Values estimated by a neural network for possibly hypothetical materials (not simulated directly).

| formula | space group | method | largest atomic moment [μB] |
|---|---|---|---|
| tetragonal V5Cu4 | No. 139 | ML-r2SCAN | 1.15 |
| NiAl2Te4 | P-3m1 | ML-r2SCAN+rVV10 | 1.17 |
| trigonal Cs4Mg2OsTaO6F6 | No. 156 | ML-r2SCAN+rVV10 | 1.18 |
| Ca21Eu2O24 | P2/m | ML-r2SCAN | 5.8 |
| Mg2NiSiO5 | C2/m | ML-r2SCAN+U | 1.69 |
| cubic Ni6MnO8 | No. 225 | ML-r2SCAN+U | 2.56 |
| tetragonal Th4V2Co2Si6CSe2 | No. 139 | ML-r2SCAN | 0.88 |
| MnCoPt6 | I4/mmm | ML-r2SCAN | 4.0 |
| orthorhombic CuP7Ru9O34 | No. 51 | ML-r2SCAN | 0.73 |
| monoclinic CuNi3Ir2O4(BO3)2 | No. 14 | ML-r2SCAN+U | 1.75 |
| monoclinic Cs3Zn2Co2Mo6O18 | No. 15 | ML-r2SCAN+U | 2.62 |
| triclinic Gd4Br4ClF3 | No. 2 | ML-HSE06+D3 | 7.2 |